# Surrogate-model predictions for real and hypothetical materials (not calculations)

1. tetragonal Ag₂CuSe₄Sn (No. 82): ML-r2SCAN meta-GGA direction-averaged coefficient of linear thermal expansion (CLTE) at 300 K 8 ×10⁻⁶ K⁻¹
2. strontium copper tungsten oxide (Sr$_{3}$Cu$_{2}$WO$_{9}$) (P$\bar{3}$m1): ML-r²SCAN+U direction-averaged coefficient of linear thermal expansion (CLTE) at 300 K 12 ×10⁻⁶ K⁻¹
3. Ba1 F1 Na1 Se1 (P4/nmm): ML-r2SCAN meta-GGA direction-averaged coefficient of linear thermal expansion (CLTE) at 300 K 22 ×10⁻⁶ K⁻¹
4. Ag1 As3 O8 (C2/m): ML-r2SCAN meta-GGA direction-averaged coefficient of linear thermal expansion (CLTE) at 300 K 9 ×10⁻⁶ K⁻¹
5. ZrCoIrAl intermetallic (F$\bar{4}$3m): ML-r2SCAN meta-GGA direction-averaged coefficient of linear thermal expansion (CLTE) at 300 K 8 ×10⁻⁶ K⁻¹
6. Sn3AsTe3 (P63/m): ML-r²SCAN, quasi-harmonic to first order r2SCAN-calculated average linear thermal expansivity at T = 300 K 17 ×10⁻⁶ K⁻¹
7. yttrium scandium ruthenium oxide (YScRuO$_{6}$) (P$\bar{3}$1c): ML-r2SCAN meta-GGA direction-averaged coefficient of linear thermal expansion (CLTE) at 300 K 7 ×10⁻⁶ K⁻¹
8. Ir6 La2 Pd5 Si4 Y6 (I$\bar{4}$2m): ML-r²SCAN, quasi-harmonic to first order r2SCAN-calculated average linear thermal expansivity at T = 300 K 9 ×10⁻⁶ K⁻¹
9. magnesium zinc selenide (Mg$_{3}$ZnSe$_{4}$) (P$\bar{4}$3m): ML-r²SCAN, quasi-harmonic to first order r2SCAN-calculated average linear thermal expansivity at T = 300 K 6 ×10⁻⁶ K⁻¹
10. C$_{8}$H$_{14}$ClN$_{3}$O$_{4}$ (P$\bar{1}$): ML-r²SCAN, quasi-harmonic to first order r2SCAN-calculated average linear thermal expansivity at T = 300 K 22 ×10⁻⁶ K⁻¹
11. molybdenum cobalt boride (Mo$_{4}$Co$_{3}$B$_{5}$) (Amm2): ML-r²SCAN, quasi-harmonic to first order r2SCAN-calculated average linear thermal expansivity at T = 300 K 6 ×10⁻⁶ K⁻¹
12. TiBeB (P63/mmc): ML-r2SCAN meta-GGA direction-averaged coefficient of linear thermal expansion (CLTE) at 300 K 7 ×10⁻⁶ K⁻¹
13. Ba$_{15}$La$_{2}$In$_{3}$ intermetallic (P6$_{3}$/mmc): ML-r²SCAN, quasi-harmonic to first order r2SCAN-calculated average linear thermal expansivity at T = 300 K 20 ×10⁻⁶ K⁻¹
14. lithium niobium ruthenium silicide (LiNbRuSi) (P1): ML-r²SCAN, quasi-harmonic to first order r2SCAN-calculated average linear thermal expansivity at T = 300 K 7 ×10⁻⁶ K⁻¹
15. lanthanum manganese carbide (LaMnC) (Pnma): ML-r²SCAN, quasi-harmonic to first order r2SCAN-calculated average linear thermal expansivity at T = 300 K 9 ×10⁻⁶ K⁻¹
16. Ti$_{5}$WIn$_{2}$ intermetallic (I4/mmm): ML-r²SCAN, quasi-harmonic to first order r2SCAN-calculated average linear thermal expansivity at T = 300 K 8 ×10⁻⁶ K⁻¹
17. Al1 Ge1 In1 N4 Zn1 (I$\bar{4}$): ML-r2SCAN meta-GGA direction-averaged coefficient of linear thermal expansion (CLTE) at 300 K 4 ×10⁻⁶ K⁻¹
18. strontium vanadium oxide (SrV$_{2}$O$_{4}$) (I4$_{1}$/a): ML-r²SCAN+U direction-averaged coefficient of linear thermal expansion (CLTE) at 300 K 7 ×10⁻⁶ K⁻¹
19. MnNiGa2 (P4/mmm): ML-r²SCAN, quasi-harmonic to first order r2SCAN-calculated average linear thermal expansivity at T = 300 K 17 ×10⁻⁶ K⁻¹
20. VCu$_{3}$ intermetallic (Pm$\bar{3}$m): ML-r2SCAN meta-GGA direction-averaged coefficient of linear thermal expansion (CLTE) at 300 K 13 ×10⁻⁶ K⁻¹
21. titanium vanadium oxide (Ti$_{3}$VO$_{4}$) (Pm$\bar{3}$m): ML-r2SCAN meta-GGA direction-averaged coefficient of linear thermal expansion (CLTE) at 300 K 8 ×10⁻⁶ K⁻¹
22. barium selenide (Ba$_{2}$Se$_{3}$) (I4$_{1}$md): ML-r²SCAN+rVV10, quasi-harmonic to first order r2SCAN-calculated average linear thermal expansivity at T = 300 K 20 ×10⁻⁶ K⁻¹
23. molybdenum nitride (MoN$_{2}$) (R3m): ML-r²SCAN, quasi-harmonic to first order r2SCAN-calculated average linear thermal expansivity at T = 300 K 3 ×10⁻⁶ K⁻¹
24. zinc indium hafnium nitride (ZnIn$_{2}$HfN$_{4}$) (I$\bar{4}$): ML-r²SCAN+rVV10, quasi-harmonic to first order r2SCAN-calculated average linear thermal expansivity at T = 300 K 3 ×10⁻⁶ K⁻¹
25. CsTcO4 (Pnma): ML-r²SCAN, quasi-harmonic to first order r2SCAN-calculated average linear thermal expansivity at T = 300 K 26 ×10⁻⁶ K⁻¹
26. Ge5 Te4 (C2/m): ML-r2SCAN meta-GGA direction-averaged coefficient of linear thermal expansion (CLTE) at 300 K 18 ×10⁻⁶ K⁻¹
27. Ag14 Au4 Ca42 In8 Sc3 (Immm): ML-r2SCAN meta-GGA direction-averaged coefficient of linear thermal expansion (CLTE) at 300 K 17 ×10⁻⁶ K⁻¹
28. C3 N1 Sc1 Ti3 (P4/nmm): ML-r2SCAN meta-GGA direction-averaged coefficient of linear thermal expansion (CLTE) at 300 K 7 ×10⁻⁶ K⁻¹
29. thallium sulfide (Tl$_{5}$S$_{8}$) (C2/m): ML-r2SCAN meta-GGA direction-averaged coefficient of linear thermal expansion (CLTE) at 300 K 23 ×10⁻⁶ K⁻¹
30. CaSc$_{2}$In$_{2}$ intermetallic (P4/mbm): ML-r²SCAN, quasi-harmonic to first order r2SCAN-calculated average linear thermal expansivity at T = 300 K 14 ×10⁻⁶ K⁻¹
31. calcium magnesium aluminum selenide (Ca$_{3}$Mg$_{9}$Al$_{8}$Se$_{24}$) (Aea2): ML-r²SCAN, quasi-harmonic to first order r2SCAN-calculated average linear thermal expansivity at T = 300 K 9 ×10⁻⁶ K⁻¹
32. Sr$_{3}$Mg$_{11}$ intermetallic (Immm): ML-r²SCAN, quasi-harmonic to first order r2SCAN-calculated average linear thermal expansivity at T = 300 K 20 ×10⁻⁶ K⁻¹